Machine-learning estimates, not calculations

| compound | functional | remark | work of separation [J/m²] |
|---|---|---|---|
| Tl (0001)/bismite-type Bi2O3 (010) interface | ML-estimated r2SCAN+rVV10 | this method failed a lab check: a work of adhesion's change between two substrates | 0.48 |
| Im-3m Na(111) on Pm-3m YAg(111) | ML-estimated r2SCAN+rVV10 | - | 1.19 |
| β-Mo2N (001) deposited on orthorhombic Sr2In2O5 (100) | ML-estimated r2SCAN+rVV10 | this method failed a lab check: work of separation | 2.33 |
| I41/amd TbVO4(110) on I41/amd LuVO4(110) | ML-estimated r2SCAN+rVV10 | - | 1.41 |
| F-43m AgI(100) on R3m RbIO3(11-20) | ML-estimated r2SCAN+rVV10 | - | 0.32 |
| TiSi2 (021) [Cmcm] deposited on rhombohedral TlErS2 (0001) | ML-estimated r2SCAN+rVV10 | this method failed a lab check: work of separation | 0.37 |
| hexagonal Mg (10-10) deposited on rhombohedral BiAlO3 (11-20) | ML-estimated r2SCAN+rVV10 | this method failed a lab check: work of separation | 2.62 |
| fcc Au (100) deposited on rhombohedral NaTlO2 (10-14) | ML-estimated r2SCAN+rVV10 | this method failed a lab check: work of separation | 0.95 |
| tetragonal Rb2HgO2 (110) deposited on scheelite CaWO4 (001) | ML-estimated r2SCAN+rVV10 | - | 0.48 |
| cubic ErSb (100) deposited on rhombohedral Sb (01-15) | ML-estimated r2SCAN+rVV10 | - | 0.53 |
| P4/nmm InBi(102) on I-42d CdSnAs2(110) | ML-estimated r2SCAN+rVV10 | this method failed a lab check: work of separation | 0.59 |
| orthorhombic YCuS2 (100) deposited on cubic CsBr (100) | ML-estimated r2SCAN+rVV10 | - | 0.66 |
| orthorhombic IrSi (010) deposited on ε-GaSe (0001) | ML-estimated r2SCAN+rVV10 | this method failed a lab check: work of separation | 0.62 |
| P6/mmm YSi2(11-20) on Pm-3m YPt3(100) | ML-estimated r2SCAN+rVV10 | - | 3.91 |
| Au (111)/wurtzite-type BeO (10−10) interface | ML-estimated r2SCAN+rVV10 | this method failed a lab check: a work of adhesion's change between two substrates | 0.58 |
| orthorhombic PtSi (100) deposited on trigonal ZrTe2 (0001) | ML-estimated r2SCAN+rVV10 | - | 0.67 |
| cubic Ir (110) deposited on tetragonal Y2BiO2 (101) | ML-estimated r2SCAN+rVV10 | - | 2.62 |
| Ru (0001)/rhenium diboride-type ReB2 (10−10) interface | ML-estimated r2SCAN+rVV10 | this method has passed no lab check, and failed one on pairs that react | 5.26 |
| fcc Th (111) deposited on hcp Os (0001) | ML-estimated r2SCAN+rVV10 | - | 4.29 |
| Pb (001)/SiO2 (110) (rutile type) interface | ML-estimated r2SCAN+rVV10 | this method failed a lab check: a work of adhesion's change between two substrates | 0.5 |
| cubic FeRh (100) deposited on tetragonal CuAu (101) | ML-estimated r2SCAN+rVV10 | - | 3.41 |
| orthorhombic SrCaSi (001) deposited on rhombohedral InF3 (10-14) | ML-estimated r2SCAN+rVV10 | - | 2.93 |
| P4/mbm Hf3Ge2(100) on Pm-3m TbZn(110) | ML-estimated r2SCAN+rVV10 | - | 2.76 |
| bcc Cr (110) deposited on tetragonal PrOBr (001) | ML-estimated r2SCAN+rVV10 | this method failed a lab check: work of separation | 0.61 |